ML-r2SCAN predicts that MgAg4Mn (C2/m) has a G-modulus of 30.0 GPa.

ML-r2SCAN predicts that orthorhombic Ag6 Ga3 Ge5 Li3 (Pmma, no. 51) has a ħω_p of 4.20 eV.

ML-r2SCAN gives hexagonal Au17 C18 Ru1 Zr36 (P-6m2, no. 187) a G-modulus of 56 GPa.

ML-r2SCAN predicts that cubic Au7 Cd16 Na6 (Fm-3m, no. 225) has a predicted energy gap of 0.00 eV.

ML-r²SCAN+rVV10 with HSE06 band edges gives the point defect V(Se) in orthorhombic Al1 Ga2 Na3 Se3 Te3 (Imm2, no. 44) (remark: further charges may be stable) an E(0/−) - E_VBM of 1.87 eV.

an ML model of the study of adsorption in HSE06+D4 (starting from r²SCAN's structures) predicts that the (001) surface of LaNi5Mg7 (Imm2) has an adsorption energy ΔE_H calculated with HSE06+D4 of -0.90 eV.

ML-r²SCAN with HSE06 band edges gives Eu on Zn's site in BeZnGe2As4 (I-4) (in the growth that favours it most) (remark: further charges may be stable) a defect formation energy at mid-gap of 2.71 eV.

an ML model of the study of adsorption in HSE06 (starting from r²SCAN's structures) gives the monoclinic B8 Cl1 Sn8(001) surface (C2/m, no. 12) an adsorption energy E_ads of CO calculated with the HSE06 hybrid functional of -0.24 eV.

ML-r2SCAN predicts that monoclinic Al2 Cu2 S3 Sr1 (C2, no. 5) has an average linear thermal expansion coefficient at room temperature of 12.6 ppm/°C.

ML-HSE06 predicts that monoclinic B1 K1 N2 Na2 (P21/c, no. 14) has a predicted energy gap of 3.19 eV.

ML-r2SCAN gives Al4In8Se15 (R3m) a predicted energy gap of 0.83 eV.

ML-r²SCAN+rVV10 predicts that a film of RuAl (110) on Na2O (111) (remark: this method failed a lab check) has an ideal work of separation of 0.61 J/m^2.

ML-r2SCAN predicts that RbBiSiS4 (P21/c) (temperature: 300) has a directionally averaged lattice thermal conductivity κl at room temperature for a monoisotopic composition (Peierls–Boltzmann equation, r2SCAN) of 0.59 W/(m K).

ML-r2SCAN predicts that Fe–Ti–Co–Si amorphous alloy (74 at.% Fe, 18 at.% Ti, 4 at.% Co and 4 at.% Si) (remark: a learned potential made the glass) has a mass density (ρ) of 7.00 g/cm³.

ML-HSE06 gives the monoclinic Ge1 Na4 O3(11-1) surface (Cc, no. 9) (from the bulk band edges) an ionization potential (IP) of 3.31 eV.

ML-r2SCAN predicts that CdIn3Ga3SnN8 (P21/c) (temperature: 300) has a directionally averaged lattice thermal conductivity κl at room temperature for a monoisotopic composition (Peierls–Boltzmann equation, r2SCAN) of 34 W/(m K).

ML-r2SCAN gives crystalline OsTiN2 on amorphous Al2O3 with 7 O/nm² between them (remark: a learned potential made the glass; this method failed a lab check) a Φm,eff of 5.96 eV.

ML-HSE06 predicts that the point defect V(H) in triclinic C7H10Al3INO12S3 (P-1, no. 2) (remark: further charges may be stable) has an E(0/−) - E_VBM of 2.90 eV.

ML-r²SCAN+rVV10 predicts that triclinic Br3 I1 N4 Ra8 (P1, no. 1) has an electron effective mass m* of 0.43 m_0.

ML-r²SCAN+rVV10 gives a-Sc-Nb-O-N (cation ratio Sc:Nb = 62:38, N/(N+O) = 0.68) (remark: a learned potential made the glass) a mass density (ρ) of 4.56 g/cm³.

ML-r²SCAN+rVV10 gives a-PbAlNbOx (Pb:Al:Nb = 63:31:6) (remark: a learned potential made the glass) a mass density (ρ) of 6.87 g/cm³.

ML-r²SCAN+rVV10 gives the (10-1) surface of C14H14Br2NbO4 (C2/c) an ionization potential (IP) of 4.64 eV.

an ML model of a dielectric-dependent hybrid with spin–orbit coupling predicts that the PbTiO3/NaNb0.75Sb0.25O3 heterojunction, pseudomorphic on PbTiO3(001) (remark: this method failed a lab check) has a band offset CBM(NaNb0.75Sb0.25O3) − CBM(PbTiO3) of -0.16 eV.

ML-r²SCAN+rVV10 predicts that a-La-Zr-O-N (cation ratio La:Zr = 77:23, N/(N+O) = 0.08) (remark: a learned potential made the glass) has a modulus of elasticity of 86 GPa.